Estimates, from a fitted model

Columns: ML-estimated volume per atom [Å³]; ML-estimated bulk modulus [GPa]; ML-estimated formation enthalpy [eV/atom]; ML-estimated melting point [kelvins]; ML-estimated Young modulus [GPa]
Cu3Ag2Ge4O12, 11.92, 88, -1.35, 1200, 97
H₁₂MnN₈O₆, 9.28, 16.6, -0.47, 390, 21.0
LaO₄Sb, 14.29, 111, -2.67, 2000, 128
Fe₂K₂O₂₁P₆Pb₃ (P2₁, monoclinic), 13.66, 53, -2.25, 1200, 73
CdO₄RbV, 16.51, 51, -2.16, 1300, 58
AlGeSn₂Sr₃, 31.1, 41.1, -0.63, 1300, 62
BaCFKO₃, 16.95, 44.7, -2.63, 1300, 51
K6Mo6S2O25, 16.17, 26.2, -2.03, 900, 32.9
Tb2CoB6, 10.51, 181, -0.68, 2400, 364
BaCo2(AsO4)2·H2O, 12.12, 62, -1.71, 1200, 85
Bi₄Cu₁₀S₁₃Zn₂, 19.48, 55, -0.39, 1000, 61
Ag₂Al₂Li₂O₁₁S₂, 11.17, 81, -2.05, 1100, 97
CaN₂O₄Si, 12.14, 62, -1.89, 1000, 75
KMo₂O₈Sm, 15.06, 61, -2.54, 1400, 67
K0.3Ag0.7Fe3As4H2O16, 12.03, 73, -1.47, 1000, 97
ScSiNi2B2, 11.02, 183, -0.64, 1800, 237
In₂Ru₁₇, 14.32, 264, 0.04, 2100, 341
K3Fe2P3O12, 13.90, 62, -2.40, 1200, 85
I₄KSc (I4₁/a, tetragonal), 41.6, 11.8, -1.48, 760, 15.0
Mo₃S₃Tl, 20.5, 47.0, -0.61, 1300, 60
KSi₇, 19.61, 84, -0.07, 1200, 130
Ba₂Si₁.₉₂Ge₀.₀₈PbSO₁₀, 14.99, 60, -2.63, 1400, 76
Zr₀.₉₅Hf₀.₀₅S₂, 22.6, 37.8, -1.77, 1700, 63
LiS₂Yb, 19.59, 61, -2.03, 1700, 84